Properties predicted by machine learning for real and hypothetical materials (not simulated directly):

Calculations on HfAl₆Fe₄Rh₃(010) in Pmmm, No. 47 with ML-r²SCAN yield a γ_surf of 2.01 J/m^2.
Calculations on Sc₂SiO₄ in Pm, No. 6 with ML-r²SCAN yield a ΔH_f of -3.26 eV/atom.
Calculations on the CuZn(110)–Ta₂O₅(110) (B-type pentoxide structure) interface with ML-r²SCAN+rVV10 with HSE06 band edges yield an n-type SBH of 1.68 eV.
With ML-r²SCAN+rVV10, we obtain for K₂TeSe₄ in Cm, No. 8 an effective mass of holes of 0.74 mₑ.
With ML-r²SCAN, we obtain for Ru₃AgGa₄ in Pmmm, No. 47 a predicted band gap of 0.00 eV.
Calculations on XeF₃(101̄) [P2₁/c]/CaF₂(111) [Fm3̄m] with ML-r²SCAN+rVV10 with HSE06 band edges yield a valence band offset E_v(XeF₃) − E_v(CaF₂) of 0.34 eV.
With ML-r²SCAN+rVV10, we obtain for MoTe₂(001) [P2₁/m]/MgSiN₂(100) [Pna2₁] (remark: this method failed a lab check) a work of separation of 0.44 J/m^2.
Calculations on Rb₃CeBr₆(010) in P2₁/c, No. 14 (from the bulk band edges) with ML-r²SCAN+U+rVV10 yield a valence band maximum below the vacuum level of 5.42 eV.
Calculations on Cd0.5625Mg0.4375S0.5Se0.5/In0.75Al0.25As on InP(110) with ML-HSE06 + spin-orbit coupling (remark: this method failed a lab check) yield a conduction band offset E_c(In₀.₇₅Al₀.₂₅As) − E_c(Cd₀.₅₆₂₅Mg₀.₄₃₇₅S₀.₅Se₀.₅) of -0.14 eV.
Calculations on Si₂SeS in P2₁/m, No. 11 with ML-r²SCAN+rVV10 yield a plasma frequency of 1.09 eV.
With ML-r²SCAN, we obtain for Ge and Pt on each other's sites in Pt2Ge3 in Pnma (charge: 0) a total energy change on exchanging the positions of two nearby atoms of 2.30 eV.
Calculations on the interface of CdS₀.₅Se₀.₅ with In₀.₄₃₇₅Al₀.₅₆₂₅As₀.₁₂₅Sb₀.₈₇₅, coherently strained to (001)-oriented In₀.₁₂₅Al₀.₈₇₅Sb with ML-HSE06 + spin-orbit coupling (remark: this method failed a lab check) yield a conduction band offset E_c(In₀.₄₃₇₅Al₀.₅₆₂₅As₀.₁₂₅Sb₀.₈₇₅) − E_c(CdS₀.₅Se₀.₅) of 0.93 eV.
With ML-r²SCAN, we obtain for an Au₃Ti gate electrode on a-Al₂O₃, interfacial oxygen 4.5 nm⁻² (remark: a learned potential made the glass; this method failed a lab check) an EWF of 5.11 eV.
Calculations on Y12IrRhAu4C2 in P3m1 with ML-r²SCAN yield a ΔH_f of -0.69 eV/atom.
Calculations on the interface of LaGaO₃ with AgNbO₃, coherently strained to (001)-oriented NaNbO₃ with an ML model of a dielectric-dependent hybrid + spin-orbit coupling (remark: this method failed a lab check) yield a conduction band offset E_c(AgNbO₃) − E_c(LaGaO₃) of -2.71 eV.
Calculations on Mg3La on ZnO(000-1) with ML-r²SCAN with HSE06 band edges (remark: this method failed a lab check) yield an n-type SBH of -0.19 eV.
Calculations on the interface of Ge with Hg₀.₀₆₂₅Zn₀.₉₃₇₅Se, coherently strained to (001)-oriented GaAs₀.₁₂₅P₀.₈₇₅ with ML-HSE06 + spin-orbit coupling (remark: this method failed a lab check) yield a conduction band offset E_c(Hg₀.₀₆₂₅Zn₀.₉₃₇₅Se) − E_c(Ge) of 0.01 eV.
Calculations on NbAu₂ deposited on CdS(0001) with ML-r²SCAN with HSE06 band edges (remark: this method failed a lab check) yield an n-type SBH of -0.05 eV.
Calculations on Y deposited on AlP(001) with ML-r²SCAN yield an interface energy E_int of -2.01 J/m^2.
Calculations on Os_{B} in Mg₈B₅N₁₀I in Imma, No. 74 with ML-HSE06 (remark: further charges may be stable) yield a trap level E_t − E_v (0/+) of 1.91 eV.
With ML-r²SCAN, we obtain for CdZn₂F₆ in C2/m, No. 12 an incompressibility of 76 GPa.
Calculations on a Fe₃Zn gate electrode on a-Al₂O₃ with ML-r²SCAN (remark: a learned potential made the glass; this method failed a lab check) yield an EWF of 4.09 eV.
Calculations on the interface of GaAs₀.₀₆₂₅Sb₀.₉₃₇₅ with InAs₀.₂₅P₀.₆₂₅Sb₀.₁₂₅, coherently strained to (001)-oriented InAs with ML-HSE06 + spin-orbit coupling (remark: this method failed a lab check) yield a valence band offset E_v(GaAs₀.₀₆₂₅Sb₀.₉₃₇₅) − E_v(InAs₀.₂₅P₀.₆₂₅Sb₀.₁₂₅) of 0.58 eV.
With ML-r²SCAN, we obtain for Sc₂In₃Al₃Se₁₂(101̄0) in P312, No. 149 a γ_surf of 0.40 J/m^2.
Calculations on the (11-1) surface of OsSi2P4 in Cm (from the bulk band edges) with ML-HSE06 yield a valence band maximum below the vacuum level of 5.55 eV.
Calculations on non-crystalline Sn–In–Zr–Ge–O (17 at.% Sn, 12 at.% In, 4.9 at.% Zr, 1.4 at.% Ge and 64.7 at.% O) with ML-r²SCAN+rVV10 (remark: a learned potential made the glass) yield a gravimetric density of 6.43 g/cm3.
Calculations on the (0001) surface of NiAgSiAs in R-3m with an ML model of the study of adsorption in HSE06+D4 (starting from r²SCAN+rVV10's structures) yield an adsorption energy E_ads of COOH calculated using HSE06 with the D4 dispersion correction of -0.25 eV.
With ML-r²SCAN+U, we obtain for CuCo₂(AsS₄)₂ in P1̄, No. 2 a G of 17.7 GPa.
With ML-r²SCAN+U, we obtain for BaV10O17 in C2/c a ΔH_f of -2.60 eV/atom.
Calculations on monolayer PdSe2 on Pb(111) with ML-r²SCAN+rVV10 with HSE06 band edges (remark: this method failed a lab check) yield an n-type SBH of 0.66 eV.
Calculations on BeZn₇I₂₀Br₄ in C2, No. 5 with ML-r²SCANh (remark: without LO-TO splitting) yield a highest-frequency Γ mode without LO–TO splitting of 357 cm⁻¹.
With ML-r²SCAN, we obtain for a single bismuth impurity atom in indium in Fm3̄m, No. 225 an enthalpy of dissolution of the solute from its elemental form of 0.40 eV.